Estimated by a model fitted to DFT

Crystal, Symmetry, Case, Functional, Remark, Result
c-Si, -, first-neighbour pair formed by Se substituting for Si and Cr at an interstitial site, estimated HSE06, shallow levels aren't counted, transition level above valence band (+1/0) 1.03 eV
monoclinic ZrO2, P21/c, N-on-O substitution adjacent to the W-on-Zr substitution, ML-predicted HSE06, shallow levels aren't counted, transition level above valence band (+4/+1) 1.24 eV
monoclinic HfO2, -, As on Hf's site next to Sr on Hf's site, surrogate HSE06, shallow levels aren't counted, +1/-1 level relative to the VBM 1.18 eV
α-Al2O3, R-3c, one C atom in place of a host Al atom in the first coordination shell of B substituting for Al, surrogate HSE06, shallow levels aren't counted, thermodynamic -3/-4 level above the valence band 6.65 eV
β-Ga2O3, -, Ni_i defect and Co at an interstitial site side by side, ML-estimated HSE06, shallow levels aren't counted, location of ε(+3/+2) above the valence band edge 2.17 eV
alpha-quartz SiO2, P3221, V_O-H_i pair, surrogate HSE06, shallow levels aren't counted, transition level above valence band (+3/+1) 1.3 eV
3C-SiC, -, Al_Si-Co_i complex, ML-predicted HSE06, shallow levels aren't counted, thermodynamic +1/0 level above the valence band 1.3 eV
C, Fd-3m, extra Cr atom between lattice sites directly beside one Ge atom in place of a host C atom, estimated HSE06, shallow levels aren't counted, ε(0/-1) − E_V 4.59 eV
h-BN, P63/mmc, complex of Ge substituting for B and a Li atom at an interstitial site, estimated HSE06, shallow levels aren't counted, thermodynamic +2/+1 level above the valence band 2 eV
argutite (GeO2), -, Be at a site normally held by Ge as a nearest neighbour of substitutional Cd on the Ge site, estimated HSE06, shallow levels aren't counted, -3/-4 charge-state transition energy above the VBM 2.59 eV
orthorhombic Si2N2O, -, 1NN complex of Cd substituting for Si with substitutional B on the Si site, surrogate HSE06, shallow levels aren't counted, ε(0/-1) − E_V 1.2 eV
zinc-blende GaAs, -, single Li atom replacing Ga and a single Ag atom replacing Ga on neighbouring sites, ML-predicted HSE06, shallow levels aren't counted, -1/-2 ionization level above the VBM 0.41 eV